Rough figures, taken from calculations and perturbed at random

## HfZrO4 (space group Pc), Ga on Hf's site next to Si on Hf's site, an ordered alloy
approximate HSE06 results
binding energy E$_{b}$ ((Ga$_\text{Hf}$–Si$_\text{Hf}$)′ formed from Ga$_\text{Hf}$′ + Si$_\text{Hf}^{×}$, > 0 is attractive): 0.21 eV

## corundum aluminum oxide (space group No. 167), migration of the Zr interstitial, doubly positive
approximate r²SCAN results
migration energy along [0 0 1]: 3.14 eV

## Y2O3 (space group Ia-3), Si migration by the interstitial mechanism, bixbyite, charge 0
approximate r²SCAN results
barrier to long-range migration in three dimensions: 1.15 eV

## cuprite copper(I) oxide, Cl$_\text{O}$–Cl$_\text{O}$ complex
approximate HSE06 results
binding energy E$_{b}$ (neutral defects, > 0 is attractive): 1.82 eV

## zinc-blende InP (space group F-43m), C on P's site next to a vacancy of In
approximate HSE06 results
remark: C_P–v_In(+1) can rearrange into a lower defect; C_P–v_In(0) can rearrange into a lower defect; C_P–v_In can rearrange into a lower defect
E(+/0) - E$_{VBM}$: 0.7 eV

## diamond cubic Si (space group Fd-3m), Au on Si's site next to interstitial Si
approximate HSE06 results
remark: Au_Si–Si_i(+1) has rearranged away from the named sites
E(+/-) - E$_{VBM}$: 0.77 eV

## bixbyite In2O3 (space group Ia-3), interstitial F next to interstitial H
approximate HSE06 results
remark: F_i can rearrange into a lower defect
binding energy E$_{b}$ (Fermi level at the conduction band minimum, > 0 is attractive): 0.73 eV

## hafnia (space group No. 29), Sr$_\text{Hf}$–Sr$_\text{Hf}$ complex
approximate HSE06 results
binding energy E$_{b}$ ((Sr$_\text{Hf}$–Sr$_\text{Hf}$)′ formed from Sr$_\text{Hf}$′ + Sr$_\text{Hf}^{×}$, > 0 is attractive): 0.76 eV